crystal & space group & method & remark & result \\
\hline
monoclinic Ra$_3$V$_4$O$_{13}$ & C2/c, #15 & ML-r2SCAN & - & hole eff. mass 14 mₑ \\
cubic LuMg$_3$Pd$_4$(411) surface & Im$\bar{3}$m, #229 & ML-r2SCAN & - & E$_{surf}$ 1.3 J/m2 \\
β-Ga$_{1.5}$Al$_{0.5}$O$_3$/β-Al$_{0.75}$In$_{0.5}$Ga$_{0.75}$O$_3$ heterostructure, coherently strained to (010)-oriented β-Al$_{0.25}$Ga$_{1.75}$O$_3$ & - & an ML model of a dielectric-dependent hybrid with spin–orbit coupling & this method failed a lab check & ΔE$_v$ (first layer relative to the second layer) 0.0 eV \\
monoclinic Mg$_3$Nb$_{12}$Al$_9$N$_4$(131) surface & C2/m, #12 & ML-r2SCAN & - & workfunction 4.0 eV \\